Estimates, from a fitted model

For each compound: ML-estimated band gap [electron volts]; ML-estimated highest optical phonon frequency [cm⁻¹]; ML-estimated Knoop hardness [GPa]
AgAl₀.₈₅Co₀.₁₅O₂: 2.86 740 7.5
EuBaSiS₄: 2.50 520 2.29
LaCuON (P4/nmm): 1.46 660 5.7
SbAlSSe3: 1.80 430 1.40
K2NbAgSe4 (Fddd): 2.14 310 1.04
Ca2Ni9O14: 0.85 630 10.0
MgSnSb₂As₂P₂: 0.64 360 2.90
BrF (bromine monofluoride): 2.71 490 0.75